{"formula": "Na7Ca2Pd(111)", "sg": "Cmcm", "xc": "ML-r2SCAN", "surface energy σ [J/m2]": 0.31}
{"formula": "Ta(110) (Im-3m) contact on ZrCoBi(110) (F-43m)", "xc": "ML-r2SCAN+rVV10 with HSE06 band edges", "remark": "this method failed a lab check", "n-type barrier height [eV]": 0.39}
{"formula": "largely disordered Tl on amorphous Al2O3", "xc": "ML-r2SCAN", "remark": "a learned potential made the glass; this method failed a lab check", "effective workfunction Φ_eff [eV]": 3.75}
{"formula": "amorphous Er0.7Al0.3O0.91N0.39 on 4H-SiC", "xc": "ML-r2SCAN with hybrid band edges", "remark": "a learned potential made the glass; this method failed a lab check; 4f levels left out", "barrier height for electrons going from the semiconductor to the insulator [eV]": 0.05}
{"formula": "MnAl2W3Se6S4", "sg": "R3m", "case": "at 300 K", "xc": "ML-r2SCAN+rVV10", "lattice thermal conductivity without isotope scattering [W/m·K]": 25.6}
{"formula": "La8Fe2Co", "sg": "P2/m", "case": "neutral Co vacancy, Co-rich", "xc": "ML-r2SCAN", "defect formation energy [eV]": 0.47}
{"formula": "Ni2Si(001) (Pnma) contact on Li3Sb(110) (Fm-3m)", "xc": "ML-r2SCAN+rVV10 with HSE06 band edges", "remark": "this method failed a lab check", "n-type barrier height [eV]": 0.61}
{"formula": "NaScS2", "sg": "R-3m", "xc": "ML-r2SCAN", "remark": "without LO-TO splitting", "maximum zone-center phonon frequency (no LO-TO splitting) [cm⁻¹]": 334}
{"formula": "a-Sr6Ge17Se77 (at.%)", "xc": "ML-r2SCAN", "remark": "a learned potential made the glass", "ε(0)": 9.1}
{"formula": "Ac2CoN2", "sg": "I4/mmm", "xc": "ML-r2SCAN", "predicted E_gap [eV]": 0.00}
{"formula": "Ti11H3B12N4", "sg": "P-3m1", "xc": "ML-r2SCAN", "E_f [eV atom⁻¹]": -1.22}
{"formula": "Mg2Ge2AsP3", "sg": "C2", "case": "Ce_Mg defect, growth conditions giving the lowest defect formation energy", "xc": "ML-r2SCAN with HSE06 band edges", "remark": "further charges may be stable", "formation energy with the Fermi level at midgap [eV]": 2.24}
{"formula": "LiNiTe(001)", "sg": "P4/nmm", "xc": "ML-RPBE", "E_ad of C using RPBE [eV]": 4.50}
{"formula": "YBrCl2", "sg": "C2/m", "xc": "ML-r2SCAN+rVV10", "valence-band hole effective mass [m0]": 2.15}
{"formula": "Ni3PtPb2", "sg": "P4mm", "xc": "ML-r2SCAN", "B_0 [GPa]": 106}
{"formula": "Pm-3m Na3OCl(110) on F-43m AlP(100)", "xc": "ML-r2SCAN+rVV10 with HSE06 band edges", "barrier height for holes going from the film to the substrate [eV]": -1.17}
{"formula": "junction between Pb0.5Ba0.5SnO3 and KTaO3 (substrate: SrSnO3(001))", "xc": "an ML model of a dielectric-dependent hybrid+SOC", "remark": "this method failed a lab check", "barrier height for electrons going from the first layer to the second layer [eV]": 0.43}
{"formula": "PtF14C10O4", "sg": "P-1", "xc": "ML-r2SCAN+rVV10", "effective mass of electrons [m0]": 9.1}
{"formula": "Rh3NbHf12", "sg": "P4mm", "xc": "ML-r2SCAN", "shear modulus [GPa]": 57}
{"formula": "Ca8Zn3CoSi8O28", "sg": "P-4", "xc": "ML-r2SCAN+U", "effective mass of electrons [m0]": 0.52}
{"formula": "K2BaHgBi2", "sg": "Pmc2_1", "xc": "ML-r2SCAN+rVV10", "predicted E_gap [eV]": 0.00}
{"formula": "Sr2CaBN3", "sg": "Immm", "xc": "ML-r2SCAN", "static dielectric constant κ": 19.8}
{"formula": "NaBa2BiSe", "sg": "P63/mmc", "case": "Li on Na's site", "xc": "ML-HSE06", "remark": "further charges may be stable", "trap level E_t − E_v (0/-1) [eV]": 0.99}
{"formula": "CaGaF5", "sg": "C2/c", "case": "v_F defect", "xc": "ML-DD-RSH-CAM", "remark": "further charges may be stable", "trap level E_t − E_v (0/-1) [eV]": 9.34}